Estimates, from a fitted model

# ML-estimated heat of formation [eV/atom]; ML-estimated atomic volume [Å³]; ML-estimated modulus of rigidity [GPa]; ML-estimated characteristic Debye temperature [K]
Sc2C2 -0.71, 12.55, 100, 730
Sn2Sr4O7F2 -2.95, 14.82, 52, 410
Fe3Al2H12 -0.04, 7.18, 47.4, 610
Ir17Sm2 -0.21, 15.71, 143, 320
GaBrO -1.71, 20.9, 18.5, 230
Cd10H4S 0.00, 17.79, 16.7, 180
GaCs3H6 (P21/c, no. 14) -0.29, 22.5, 7.1, 160
Y2Re3P6 -0.81, 16.53, 91, 400
Sr2Zn7F18 -3.00, 12.73, 26.4, 340
Zn2As -0.17, 19.16, 26.4, 260
Mg2VGa -0.11, 17.54, 43.8, 400
Sc2B3HO8 -2.99, 9.90, 60, 660
Nb3N5 -0.96, 10.71, 140, 610
Hg2Pt3Br10 -0.48, 28.7, 8.2, 110
RhK3F6 -2.61, 16.51, 16.8, 300
Fe2.75Al0.144Ga0.006O4 -1.78, 10.20, 69, 560